{"formula": "KxAg1−xTaO3 (x = 0.5)/Sr0.5Ca0.5Sn0.25Ti0.75O3 heterojunction grown on BiAl0.25Sc0.75O3(001)", "xc": "an ML model of a dielectric-dependent hybrid with spin–orbit coupling", "remark": "this method failed a lab check", "electron barrier from the first layer into the second [eV]": 0.05}
{"formula": "Sr3NiRuRhIn3", "sg": "P-6", "xc": "ML-r²SCAN", "shear modulus [GPa]": 24.1}